Estimated by a model fitted to DFT

Task: estimate the ML-estimated HSE06 result for a B_Al substitution next to a Cl_i interstitial in θ-Al2O3 (remark: shallow levels aren't counted).
Answer: E(+1/0) − E_VBM 2.55 eV